* VNi5Ba2 (I4/mmm, #139): ML-r²SCAN square root of the mean-square Fermi velocity 2.54 ×10⁵ m/s
* SrMnO4 (I41/amd, #141): ML-r²SCAN+U square root of the mean-square Fermi velocity 0.95 ×10⁵ m/s
* ordered Cs0.25K0.75EuFeCo3P4 (I-4, #82): ML-r²SCAN square root of the mean-square Fermi velocity 1.99 ×10⁵ m/s
* Hf3AuGa (Cmcm, #63): ML-r²SCAN square root of the mean-square Fermi velocity 3.85 ×10⁵ m/s
* Nd4Sc3Hg4Sb2C2N2 (P-6m2): ML-r²SCAN+rVV10 square root of the mean-square Fermi velocity 3.89 ×10⁵ m/s
* Ca2MnGa4Co4Si6 (I4mm): ML-r²SCAN square root of the mean-square Fermi velocity 3.04 ×10⁵ m/s
* MnCo6Si3Rh2 (R3m): ML-r²SCAN square root of the mean-square Fermi velocity 4.59 ×10⁵ m/s
* Ca2Zn5Al (Cmcm, #63): ML-r²SCAN square root of the mean-square Fermi velocity 4.98 ×10⁵ m/s
* Ca9ScInNiPRh3 (P2/m): ML-r²SCAN square root of the mean-square Fermi velocity 3.32 ×10⁵ m/s
* Sc4Ni2BiPt2 (P-6m2, #187): ML-r²SCAN square root of the mean-square Fermi velocity 3.39 ×10⁵ m/s
* Zr3Ag2Zn (P4/mmm, #123): ML-r²SCAN square root of the mean-square Fermi velocity 3.55 ×10⁵ m/s
* Sr2MgAsO6 (Fm-3m, #225): ML-r²SCAN+U square root of the mean-square Fermi velocity 2.16 ×10⁵ m/s
* BeZn3Fe16N4 (P63mc, #186): ML-r²SCAN+rVV10 square root of the mean-square Fermi velocity 2.08 ×10⁵ m/s
* ordered Cs0.5Na0.5HfMnTe3 (Pccm, #49): ML-r²SCAN square root of the mean-square Fermi velocity 3.13 ×10⁵ m/s
* TiTaCrPt (F-43m): ML-r²SCAN square root of the mean-square Fermi velocity 3.52 ×10⁵ m/s
* BaLaFe6NiGe3 (R3m): ML-r²SCAN+rVV10 square root of the mean-square Fermi velocity 3.35 ×10⁵ m/s
* Na2Au17 (R-3m, #166): ML-r²SCAN square root of the mean-square Fermi velocity 10.2 ×10⁵ m/s
* Ge4Co3Ni2 (C2/m): ML-r²SCAN square root of the mean-square Fermi velocity 3.40 ×10⁵ m/s
* Ca6PdPt2Au (R3, #146): ML-r²SCAN square root of the mean-square Fermi velocity 4.45 ×10⁵ m/s
* Ge3SiTe5 (P3m1, #156): ML-r²SCAN+rVV10 square root of the mean-square Fermi velocity 4.14 ×10⁵ m/s
* ScNiB5 (P4/mmm, #123): ML-r²SCAN square root of the mean-square Fermi velocity 4.14 ×10⁵ m/s
* Ca2Hf2Zn3Pb (R-3m, #166): ML-r²SCAN square root of the mean-square Fermi velocity 4.24 ×10⁵ m/s
* YPtHf (Cmcm, #63): ML-r²SCAN square root of the mean-square Fermi velocity 3.55 ×10⁵ m/s
* MgZr6Cu3Ir (I-4): ML-r²SCAN square root of the mean-square Fermi velocity 1.83 ×10⁵ m/s
* TiCrIr2B2 (P-62m, #189): ML-r²SCAN square root of the mean-square Fermi velocity 3.11 ×10⁵ m/s
* BaYZnGa6Ru (R-3m): ML-r²SCAN square root of the mean-square Fermi velocity 5.08 ×10⁵ m/s
* Ti2V4CoGa3 (R3m, #160): ML-r²SCAN square root of the mean-square Fermi velocity 1.53 ×10⁵ m/s
* MgAg5Sn (C2/c): ML-r²SCAN square root of the mean-square Fermi velocity 9.1 ×10⁵ m/s
* Al2AgSO (R-3m, #166): ML-r²SCAN square root of the mean-square Fermi velocity 8.2 ×10⁵ m/s
* Ta6Rh5Au (Immm, #71): ML-r²SCAN square root of the mean-square Fermi velocity 5.61 ×10⁵ m/s
* VB (R-3m): ML-r²SCAN square root of the mean-square Fermi velocity 4.23 ×10⁵ m/s
* Nb3RhIr2 (P4/mmm, #123): ML-r²SCAN square root of the mean-square Fermi velocity 6.39 ×10⁵ m/s